{"compound": "KLaZr2O6", "space_group": "Pmn21", "method": "ML-HSE", "E_form [eV atom⁻¹]": -3.4}
{"compound": "monolayer ZrSe₃ on a ZrSiTe electrode", "method": "ML-r2SCAN+rVV10 with HSE06 band edges", "remark": "this method failed a lab check", "electron barrier height [eV]": 0.4}
{"compound": "Ta₂GdO₃", "space_group": "Immm, no. 71", "system": "(010) surface plane", "method": "ML-r²SCAN", "surface energy γ [J/m2]": 1.4}
{"compound": "ZnLaSe3", "space_group": "P21/c", "system": "(001) surface", "method": "ML-r2SCAN+rVV10", "valence band maximum below the vacuum level [eV]": 5.2}
{"compound": "Fe₃Al₂Si₃ (001) [P1̄] grown on WSe₂ (0001) [P6₃/mmc], coincidence cell 2", "method": "ML-r2SCAN+rVV10", "remark": "this method failed a lab check", "work of separation W_sep [J/m2]": 0.8}
{"compound": "c-BN (110) with a ScNiGa₂ overlayer", "method": "ML-r2SCAN with HSE06 band edges", "remark": "this method failed a lab check", "electron barrier height [eV]": 2.8}
{"compound": "melt-quenched amorphous Sb₆₆Ga₃Se₂₂Te₉", "method": "ML-r2SCAN+D3", "remark": "a learned potential made the glass", "predicted E_gap (excl. tail states) [eV]": 1.0}
{"compound": "Dion–Jacobson layered perovskite CsSr₂Nb₃O₁₀", "method": "ML-r²SCAN", "remark": "without LO-TO splitting", "highest optical phonon frequency at Γ [cm^-1]": 909}
{"compound": "α-lutetium pyrosilicate", "method": "ML-r²SCAN", "incompressibility [GPa]": 135}
{"compound": "PbMgCd4O2(OH)6F4", "space_group": "Pm", "method": "ML-r2SCAN+rVV10", "predicted band gap [eV]": 1.3}
{"compound": "Na₅PaO₅", "space_group": "C2/m, no. 12", "method": "ML-r²SCAN", "predicted band gap [eV]": 2.8}
{"compound": "bilayer CsHg5Cl11", "method": "ML-r2SCAN+rVV10", "remark": "this method failed a lab check", "ideal work of separation [J/m2]": 0.38}